Surrogate-model predictions

[estimated HSE06 hybrid DFT] zircon-type HfSiO₄, Zn–W defect pair (Zn_Si–W_Si) (remark: shallow levels aren't counted): transition level above valence band (0/-1) = 4.22 eV
[ML-estimated HSE06 hybrid DFT] θ-Al2O3 [C2/m], C on O's site next to Ca on Al's site (remark: shallow levels aren't counted): transition level above valence band (+5/+4) = 0.42 eV
[ML-predicted HSE06 hybrid DFT] monoclinic ZrO2 [P21/c], B on Zr's site next to Ti on Zr's site (remark: shallow levels aren't counted): transition level above valence band (+2/+1) = 0.43 eV
[ML-HSE06 hybrid DFT] AlN, Zn–Cd defect pair (Zn_Al–Cd_Al) (remark: shallow levels aren't counted): transition level above valence band (0/-1) = 0.83 eV
[surrogate HSE06 hybrid DFT] GaN, Si–Ca defect pair (Si_N–Ca_Ga) (remark: shallow levels aren't counted): transition level above valence band (+2/0) = 1.3 eV
[ML-predicted HSE06 hybrid DFT] beta-Si3N4 [P63/m], Sc on Si's site next to interstitial O (remark: shallow levels aren't counted): transition level above valence band (-1/-3) = 3.08 eV
[ML-HSE06 hybrid DFT] monoclinic Ga₂O₃, Mg–Br defect pair (Mg_Ga–Br_O) (remark: shallow levels aren't counted): transition level above valence band (+1/0) = 0.57 eV
[ML-HSE06 hybrid DFT] C [Fd-3m], Cl on C's site next to N on C's site (remark: shallow levels aren't counted): transition level above valence band (0/-1) = 4.46 eV
[ML-HSE06 hybrid DFT] 4H-SiC [#186], vacancy–Zn defect pair (V_C–Zn_Si) (remark: shallow levels aren't counted): transition level above valence band (0/-1) = 2.46 eV